Estimates, from a fitted model

compound | ML-estimated atomic volume [Å³]
Cs2NaLaF6, 19.64
LiGdTa4O12, 11.91
LuPd1.2Rh1.8, 16.10
Cu2F3N4H5SI2, 14.58
Sr2Nb2TeO10, 13.97
KFe2TaO6, 12.52
Hf0.98Zr0.02BrN, 19.54
SrPt3, 18.52
K2NaInF6 (Fm-3m), 15.59
AgWO3F (P21/m), 13.85
BaCuAsF, 20.1
SnSi2H8Cl6O6, 15.63
CaSnF6, 17.77
C7H5Cl6OBi, 16.87
La7P11Cl4, 23.6
H9WN3O4, 9.18
Ba7Sr2Mn5O20, 15.02
La21Ni8Sb7C12, 22.7
YCoSi, 17.05
CoSnSe, 17.96
ZnIn5H6N8, 11.59
K2Ni2TeO6, 14.17
Sr0.08Co1.92TiO4, 10.71
SiLa3, 30.6